Machine-learning estimates, not calculations

| Crystal | Method | Remark | Work of separation [J/m2] |
|---|---|---|---|
| film of YMg(100) (Pm-3m) on ScAl3(110) (Pm-3m) | ML-r2SCAN+rVV10 | - | 2.26 |
| Fm-3m Cu(111) on Fd-3m LaMg2(111) | ML-r2SCAN+rVV10 | - | 2.53 |
| film of Tc(10-11) (P63/mmc) on TaRu(110) (P4/mmm) | ML-r2SCAN+rVV10 | - | 5.46 |
| film of Sr3BiN(100) (Pm-3m) on PrN(100) (Fm-3m) | ML-r2SCAN+rVV10 | - | 0.92 |
| Li(110) on top of Mo2C(110) | ML-r2SCAN+rVV10 | this method has passed no lab check, and failed one on pairs that react | 2.45 |
| film of WN(10-12) (P-6m2) on Sc2C(10-10) (P-3m1) | ML-r2SCAN+rVV10 | - | 4.8 |
| Pnnm Zr2Se(110) on P63/m Ti3Se4(10-10) | ML-r2SCAN+rVV10 | - | 2.16 |
| film of NiB(010) (Cmcm) on Y2BiO2(001) (I4/mmm) | ML-r2SCAN+rVV10 | - | 2.77 |
| film of Ag(111) (Fm-3m) on Ir2P(110) (Fm-3m) | ML-r2SCAN+rVV10 | - | 2.47 |
| film of SrZnO2(001) (Pnma) on BeS(111)B (F-43m) | ML-r2SCAN+rVV10 | - | 1.71 |
| P6/mmm LaZn5(10-10) on I41/amd Mo2N(001) | ML-r2SCAN+rVV10 | - | 2.49 |
| Fm-3m HfC(100) on Cmcm VB(010) | ML-r2SCAN+rVV10 | - | 3.86 |
| film of Ni5Ge3(100) (C2) on TmNiSb(110) (F-43m) | ML-r2SCAN+rVV10 | this method failed a lab check: work of separation | 2.7 |
| P-6m2 LiPd(10-10) on Pm-3m VIr3(100) | ML-r2SCAN+rVV10 | - | 4.65 |
| film of LaLuO3(100) (Pnma) on NaHoS2(10-14) (R-3m) | ML-r2SCAN+rVV10 | - | 1.05 |
| P21/c Co2Al9(001) on I41/amd WB(001) | ML-r2SCAN+rVV10 | - | 4.07 |
| film of Ti8C5(0001) (R-3m) on TiB(101) (Pnma) | ML-r2SCAN+rVV10 | - | 4.54 |
| R-3m Ba2NF(10-14) on Fd-3m Si(100) | ML-r2SCAN+rVV10 | - | 2.8 |
| film of Hf5Te4(110) (I4/m) on GaN(11-20) (P63mc) | ML-r2SCAN+rVV10 | this method failed a lab check: work of separation | 1.34 |
| film of V(100) (Im-3m) on NdCd(110) (Pm-3m) | ML-r2SCAN+rVV10 | - | 2.81 |
| film of Bi(01-12) (R-3m) on MgTiO3(01-12) (R-3) | ML-r2SCAN+rVV10 | this method failed a lab check: work of separation | 0.42 |
| Pm-3m NbO(100) on Pm-3m ScAl3(100) | ML-r2SCAN+rVV10 | - | 3.58 |
| P4/mmm CuAu(001) on Cmc21 Cs2Se3(010) | ML-r2SCAN+rVV10 | this method failed a lab check: work of separation | 1.18 |
| film of CaZn2As2(10-11) (P-3m1) on BaTiO3(100) (P4mm) | ML-r2SCAN+rVV10 | - | 1.21 |